{"compound": "Cs2RbPb2Br7", "space_group": "I4/mmm", "method": "ML-r²SCAN+rVV10 shifted to the HSE06 gap", "real part of the refractive index for E ∥ c at 589 nm": 2.02}
{"compound": "Cs3YErH9", "space_group": "P-1", "method": "ML-r²SCAN+rVV10", "zone-center wavenumber ν_LO of the highest longitudinal mode [cm^-1]": 1383}